A fitted model's guesses for possibly hypothetical materials:

Task: estimate the ML-r²SCAN result for tetragonal Ba3YAg4 (P4/mmm).
Answer: predicted bandgap 0.00 eV

Q: What does ML-r²SCAN give for the (120) face of orthorhombic Ca5NdSiSbN2 (Pmmm)?
A: The workfunction is 2.38 eV.

Q: What does ML-r²SCAN give for a neutral sodium vacancy in perovskite NaOsO3 (Na-rich regime)?
A: The defect formation energy is 3.29 eV.

Task: estimate the ML-r²SCAN with HSE06 band edges result for interstitial sulfur in cubic MgEr2S4 (Fd-3m) (at the defect's most favorable μ limit) (remark: further charges may be stable).
Answer: energy of defect formation with the Fermi level at the gap centre 1.28 eV

Task: estimate the ML-r²SCAN+rVV10 result for monoclinic Zr2Al6Sb3As3C2O32 (Pc).
Answer: predicted bandgap 3.22 eV

Task: estimate the ML-r²SCAN+D3 result for melt-quenched amorphous Ge37Sb5Se58 (remark: a learned potential made the glass).
Answer: energy of formation -0.17 eV atom⁻¹

Q: What does ML-r²SCAN with hybrid band edges give for the amorphous P2Zr2O7/Si interface (remark: a learned potential made the glass; this method failed a lab check)?
A: The conduction band step from the semiconductor to the insulator is 2.10 eV.

Q: What does ML-HSE give for Sr2CoO3F (P4/nmm)?
A: The optical permittivity ε_opt is 4.00.

Task: estimate the ML-r²SCAN+rVV10 result for amorphous Y46Al29Zr25 oxide (remark: a learned potential made the glass).
Answer: elastic modulus 127 GPa

Task: estimate the ML-r²SCAN result for orthorhombic ordered CoAs0.5P0.5 (Pmmn).
Answer: shear modulus of elasticity 93 GPa

Task: estimate the ML-r²SCAN result for NbMnAl (Imma) (remark: without LO-TO splitting).
Answer: highest-frequency Γ mode without LO–TO splitting 422 cm⁻¹

Q: What does ML-r²SCAN give for monoclinic HgAl2O(BO3)2 (Cm)?
A: The r2SCAN electronic dielectric constant is 2.82.

Task: estimate the ML-r²SCAN result for the (01-13) face of trigonal Mg3Ni9C2P (P-3m1).
Answer: surface energy σ 1.67 J/m^2

Q: What does ML-r²SCAN give for amorphous Al49Se27Ca24 oxide (remark: a learned potential made the glass)?
A: The energy of formation is -2.73 eV atom⁻¹.

Task: estimate the ML-r²SCAN+U result for tetragonal Ba7O6 (I4/mmm) (remark: without LO-TO splitting).
Answer: highest-frequency Γ mode without LO–TO splitting 347 cm⁻¹

Q: What does ML-r²SCAN on a learned potential's paths give for silicon vacancy hopping in orthorhombic KLaSi (Pnma) (path: the easiest)?
A: The migration energy barrier is 1.48 eV.